Estimated by a model fitted to DFT

Calculations on Pd (111) grown on Ta (111) with ML-estimated r2SCAN+rVV10 yield a separation work of 5.15 J m-2.
Calculations on FePt (100) grown on Ca<sub>3</sub>GeO (121) with ML-estimated r2SCAN+rVV10 (remark: this method failed a lab check: work of separation) yield a separation work of 1.95 J m-2.
With ML-estimated r2SCAN+rVV10, we obtain for bixbyite-type Pr<sub>2</sub>O<sub>3</sub> (110) grown on GdScO<sub>3</sub> (100) a separation work of 1.69 J m-2.
Calculations on Be (0001) grown on YbSi<sub>2</sub> (10-11) with ML-estimated r2SCAN+rVV10 yield a separation work of 1.93 J m-2.
With ML-estimated r2SCAN+rVV10, we obtain for the zinc blende-type BN (110)/Tl (0001) interface (remark: this method failed its lab check) an ideal work of separation (W<sub>sep</sub>) of 0.74 J m-2.
Calculations on Ta<sub>2</sub>N (10-10) grown on ZrN (100) with ML-estimated r2SCAN+rVV10 yield a separation work of 2.86 J m-2.
With ML-estimated r2SCAN+rVV10, we obtain for Pm-3m HoMg(100) on I4/mmm Sr2TiO4(001) (remark: this method failed a lab check: work of separation) a separation work of 2.37 J m-2.
With ML-estimated r2SCAN+rVV10, we obtain for Cu<sub>2</sub>GeTe<sub>3</sub> (101) grown on Pb (111) a separation work of 0.94 J m-2.
Calculations on Ba<sub>3</sub>MgNb<sub>2</sub>O<sub>9</sub> (10-12) grown on ZnSnAs<sub>2</sub> (100) with ML-estimated r2SCAN+rVV10 yield a separation work of 0.91 J m-2.
Calculations on Ag<sub>2</sub>F (01-11) grown on ScNiSb (110) with ML-estimated r2SCAN+rVV10 (remark: this method failed a lab check: work of separation) yield a separation work of 2.37 J m-2.
With ML-estimated r2SCAN+rVV10, we obtain for AlB<sub>2</sub> (10-11) grown on GeS (100) (remark: this method failed a lab check: work of separation) a separation work of 0.64 J m-2.
Calculations on P-3m1 TiTe2(0001) on Cmc21 WP2(111) with ML-estimated r2SCAN+rVV10 yield a separation work of 0.64 J m-2.
Calculations on F-43m GaP(110) on P63mc PbI2(0001) with ML-estimated r2SCAN+rVV10 yield a separation work of 0.19 J m-2.
With ML-estimated r2SCAN+rVV10, we obtain for P6/mmm NdGa2(10-12) on P4/nmm ThOS(001) (remark: this method failed a lab check: work of separation) a separation work of 1.17 J m-2.
With ML-estimated r2SCAN+rVV10, we obtain for Co<sub>2</sub>MnGa (110) grown on KPrTe<sub>2</sub> (10-14) (remark: this method failed a lab check: work of separation) a separation work of 1.2 J m-2.
With ML-estimated r2SCAN+rVV10, we obtain for WSi<sub>2</sub> (101) grown on NbAu<sub>2</sub> (10-11) a separation work of 3.39 J m-2.